Output of a DFT surrogate for known or invented materials.

TiSi2(010) (Cmcm)/Tl2PtCl6(111) junction
functional: ML-r2SCAN+rVV10
remark: this method failed a lab check
work of separation: 1.5 J m-2

trigonal Ho-Ni-Bi compound Ho2Ni2Bi (No. 164), (01-12) face
functional: ML-DFT (r2SCAN)
electron work function: 3.6 eV

La5Si3/GaSb(110)
functional: ML-r2SCAN with HSE06 band edges
remark: this method failed a lab check
n-type SBH: 0.3 eV

trigonal gallium tin phosphide (Ga10Sn6P) (No. 162)
functional: ML-DFT (r2SCAN)
E_f: 0.1 eV/atom

monoclinic MgAl3I2Br9 (No. 12), (100) face
functional: ML-r2SCAN+rVV10
surface energy per unit area: 0.1 J m-2

NbRh3/AlGaN2(000-1)
functional: ML-r2SCAN with HSE06 band edges
remark: this method failed a lab check
n-type SBH: 1.8 eV

CaTh(PO4)2 (C2)
functional: ML-r2SCANh
static dielectric constant: 13

triclinic ZnInScTeSe3 (No. 1)
functional: ML-r2SCAN and r2SCAN+rVV10
static dielectric constant: 12

MoPt2Si3/InAs(001)
functional: ML-DFT (r2SCAN)
interfacial energy γ: 0.8 J m-2

GaSn on a-ZrO2
functional: ML-DFT (r2SCAN)
remark: a learned potential made the glass; this method failed a lab check
effective workfunction Φ_eff: 4.1 eV

TaB2(10-11)/SrH2(001) interface, fit 3
functional: ML-r2SCAN+rVV10 with HSE06 band edges
remark: this method failed a lab check
n-type SBH: 1.1 eV

orthorhombic Ca2ScAgAs2Se7 (No. 62)
functional: ML-DFT (r2SCAN)
hole effective mass: 0.9 m₀